{"compound": "YCuAl", "space_group": "P-62m", "method": "ML-DFT (r2SCAN)", "estimated band gap [eV]": 0.00}
{"compound": "Mg0.7Si0.3O0.95N0.24 on GaN", "method": "ML-r²SCAN with hybrid band edges", "remark": "a learned potential made the glass; this method failed a lab check", "electron barrier [eV]": 1.74}
{"compound": "MgCdSnO4", "space_group": "Imma", "method": "ML-DFT (r2SCAN)", "electronic permittivity": 3.76}
{"compound": "a-Ni50Si38B8Mg4", "method": "ML-DFT (r2SCAN)", "remark": "a learned potential made the glass", "formation energy [eV/atom]": -0.29}
{"compound": "a-Se69Sb13Ge11As7", "method": "ML-r²SCAN+rVV10", "remark": "a learned potential made the glass", "Young's modulus [GPa]": 15.5}
{"compound": "KBaSbAlC6", "space_group": "R32", "method": "ML-r²SCAN+rVV10", "shear modulus [GPa]": 34.8}
{"compound": "cubic BAs(110) on a trigonal HfSe2(0001) substrate", "method": "ML-r²SCAN+rVV10 with HSE06 band edges", "valence offset (film less substrate) [eV]": 0.31}
{"compound": "gallium(III) selenide (Ga2Se3)", "space_group": "Pna2_1", "system": "F atom occupying a Se lattice site (F_Se), in the growth that favours it most", "method": "ML-r²SCAN with HSE06 band edges", "remark": "further charges may be stable", "formation energy with Fermi level in mid gap [eV]": 1.09}
{"compound": "La2AlInO8", "space_group": "Immm", "method": "ML-DFT (r2SCAN)", "electronic permittivity": 3.99}
{"compound": "DyCdO2Cl (100) surface", "space_group": "P2_1/m", "method": "ML-r²SCAN+rVV10", "remark": "4f levels left out", "ionization potential [eV]": 7.29}
{"compound": "GaAs/In0.3125Al0.5625Ga0.125P heterojunction on a (001) AlAs0.75P0.25 substrate", "method": "ML-HSE06 + SOC", "remark": "this method failed a lab check", "hole barrier from the first layer into the second [eV]": 0.81}
{"compound": "cubic MgAl2O4(111) on a PbFCl-type LaSF(101) substrate, fit 3", "method": "ML-r²SCAN+rVV10 with HSE06 band edges", "valence offset (film less substrate) [eV]": -1.14}
{"compound": "Sb3O(PO4)3", "space_group": "P2_1/m", "method": "ML-DFT (r2SCAN)", "bulk modulus [GPa]": 45.4}
{"compound": "CBi2O4Cl", "space_group": "P4/mmm", "system": "Bi–C antisite pair, charge: 0", "method": "ML-DFT (r2SCAN)", "energy to exchange two nearby atoms [eV]": 3.77}
{"compound": "CaGeAs2O7", "space_group": "P-1", "method": "ML-r²SCAN+U", "remark": "without LO-TO splitting", "top optical phonon [cm⁻¹]": 926}
{"compound": "CaMgCu4O6", "space_group": "R3", "method": "ML-r²SCAN+U and HSE06", "static permittivity": 12.1}
{"compound": "monolayer MoTe2/Pt3Sn(111) interface", "method": "ML-r²SCAN+rVV10 with HSE06 band edges", "remark": "this method failed a lab check", "electron barrier [eV]": 0.67}
{"compound": "FeCoAl5 (102) surface", "space_group": "P4/mmm", "method": "ML-DFT (r2SCAN)", "work function [eV]": 4.40}
{"compound": "La4PtAl (101) surface", "space_group": "P2_1/m", "method": "ML-DFT-PBEsol", "surface energy [J/m²]": 0.90}
{"compound": "Sc2AlZnPH2S3", "space_group": "P3", "method": "ML-DFT (r2SCAN)", "mean lattice thermal conductivity with one isotope of each element at 300 K by the Boltzmann equation in r2SCAN [W/(m K)]": 6.6}
{"compound": "crystalline FeTcC2/HfO2, with 7 interfacial O atoms per nm²", "method": "ML-DFT (r2SCAN)", "remark": "a learned potential made the glass; this method failed a lab check", "effective work function [eV]": 4.67}
{"compound": "bcc molybdenum", "system": "dilute-limit P incorporation", "method": "ML-DFT (r2SCAN)", "heat of solution from its element [eV]": -0.04}
{"compound": "Ga2Zn", "space_group": "I4/mmm", "system": "Zn–Ga antisite pair, charge: 0", "method": "ML-DFT (r2SCAN)", "energy to exchange two nearby atoms [eV]": 0.16}
{"compound": "trigonal La2O2S(0001) on a tetragonal K2PdCl4(111) substrate", "method": "ML-r²SCAN+rVV10 with HSE06 band edges", "valence offset (film less substrate) [eV]": 1.54}